{"formula": "YRuH2", "sg": "No. 187", "xc": "ML-r²SCAN", "formation energy per atom [eV atom⁻¹]": -0.48}
{"formula": "RbBiZnTe3", "sg": "No. 63", "xc": "ML-r²SCAN", "hole eff. mass [m0]": 0.51}
{"formula": "Ag(100)/1L-PtSe2 contact", "xc": "ML-r2SCAN+rVV10 with HSE06 band edges", "remark": "this method failed a lab check", "electron injection barrier [eV]": 0.75}
{"formula": "BaBe2H3Br3", "sg": "No. 160", "xc": "ML-r²SCAN", "hole eff. mass [m0]": 1.97}
{"formula": "Sr2TiGaO5", "sg": "No. 216", "xc": "ML-r²SCAN", "formation energy per atom [eV atom⁻¹]": -2.88}
{"formula": "In0.375Al0.625P/In0.5Al0.5As0.0625P0.9375 on GaAs0.25P0.75(001)", "xc": "ML-HSE06 + SOC", "remark": "this method failed a lab check", "conduction band lineup (second layer measured from the first layer) [eV]": 0.03}
{"formula": "MgZnS2", "sg": "I-42d", "xc": "ML-r2SCAN and r2SCAN+rVV10", "static dielectric constant κ": 7.3}
{"formula": "La3Pt5Al6", "sg": "Pmmn", "case": "(001) surface", "xc": "ML-r²SCAN", "vacuum work function [eV]": 3.51}
{"formula": "Mo3Ba electrode on HfO2", "xc": "ML-r²SCAN", "remark": "a learned potential made the glass; this method failed a lab check", "Φ_m,eff [eV]": 3.28}
{"formula": "LaPt3Li2", "sg": "No. 1", "xc": "ML-GGA-PBEsol", "bulk elastic modulus [GPa]": 108}
{"formula": "AuGa2/AlN(10-10) metal-semiconductor junction", "xc": "ML-r2SCAN with HSE06 band edges", "remark": "this method failed a lab check", "electron injection barrier [eV]": 2.62}
{"formula": "CaY2Hf3Te3", "sg": "P-3m1", "xc": "ML-vdW-DF3-opt2", "estimated energy gap [eV]": 0.00}
{"formula": "Hf3SnO8(1 -1 0)", "sg": "No. 1", "xc": "ML-r²SCAN", "surface formation energy [J m-2]": 1.52}
{"formula": "SnCrO4", "sg": "No. 109", "xc": "ML-r2SCAN+U and HSE06", "static dielectric constant κ": 26.2}
{"formula": "LiCo7Cu4Au4O16", "sg": "P-1", "case": "neutral O vacancy, O-rich", "xc": "ML-r²SCAN", "E_f [eV]": 2.75}
{"formula": "Mg3Ga7HgBr22", "sg": "P-1", "xc": "ML-r2SCAN and r2SCAN+rVV10", "static dielectric constant κ": 6.7}